| formula | space group | system | functional | remark | result |
|---|---|---|---|---|---|
| Si3Ge–a-Sc0.7Y0.3O1.5 interface | - | - | ML-r2SCAN with hybrid band edges | a learned potential made the glass; this method failed a lab check | conduction band step from Si3Ge to Sc0.7Y0.3O1.5 1.94 eV |
| aluminium nitride (AlN) | R-3m, No. 166 | interstitial nitrogen (N(i)) | ML-HSE06 | further charges may be stable | trap level Et − Ev (0/-) 2.11 eV |
| boron monoarsenide (BAs) | P63mc, No. 186 | (11-20) surface plane, from the bulk band edges | ML-HSE06 | - | ionization energy 4.93 eV |
| Fd-3m LaRh2(110) on Fm-3m CaO(100), fit 2 | - | - | ML-r2SCAN+rVV10 with HSE06 band edges | this method failed a lab check | Ec − EF at the interface 1.86 eV |